A fitted model's guesses for real and hypothetical materials (not simulated directly).

Ti2GaRh4Pb in Imm2; ML-DFT-r2SCAN; free-carrier plasma frequency: 2.83 eV